Learned estimates of DFT results for known or invented materials (not first-principles results).

Calculations on Ti2MnFe3Pd7Rh3 (space group P3m1) with ML-r2SCAN meta-GGA yield an opaque-surface solar absorptance α$_{sol}$ of 37.6 %.
With ML-r2SCAN meta-GGA, we obtain for Y$_{2}$Au$_{4}$AlSi$_{3}$ (space group P$\bar{4}$m2) an opaque-surface solar absorptance α$_{sol}$ of 44.9 %.
With ML-r2SCAN meta-GGA, we obtain for Pt$_{12}$GaSn$_{3}$ (space group P4/mmm) an opaque-surface solar absorptance α$_{sol}$ of 41.7 %.
Calculations on TiCu$_{2}$Pd$_{3}$ (space group P4/mmm) with ML-r2SCAN meta-GGA yield an opaque-surface solar absorptance α$_{sol}$ of 38.1 %.
Calculations on La$_{2}$YScP$_{4}$ (space group P2/m) with ML-r2SCAN+rVV10 yield an opaque-surface solar absorptance α$_{sol}$ of 62.9 %.
With ML-r2SCAN meta-GGA, we obtain for Zn$_{3}$Ni$_{2}$Ag (space group P4/mmm) an opaque-surface solar absorptance α$_{sol}$ of 31.0 %.
With ML-r2SCAN+rVV10, we obtain for CaYAs (space group Cm) an opaque-surface solar absorptance α$_{sol}$ of 64.6 %.
With ML-r2SCAN meta-GGA, we obtain for Ti$_{4}$Ni$_{2}$P (space group R3m) an opaque-surface solar absorptance α$_{sol}$ of 44.0 %.
Calculations on TiRuPtGa (space group I$\bar{4}$m2) with ML-r2SCAN meta-GGA yield an opaque-surface solar absorptance α$_{sol}$ of 44.5 %.
Calculations on V$_{2}$TaB (space group Cmcm) with ML-r2SCAN meta-GGA yield an opaque-surface solar absorptance α$_{sol}$ of 42.0 %.
With ML-r2SCAN meta-GGA, we obtain for ordered In$_{0.25}$Al$_{0.75}$ (space group Fm$\bar{3}$m) an opaque-surface solar absorptance α$_{sol}$ of 9.0 %.
With ML-r2SCAN meta-GGA, we obtain for AlSi$_{2}$Bi (space group P1) an opaque-surface solar absorptance α$_{sol}$ of 52.8 %.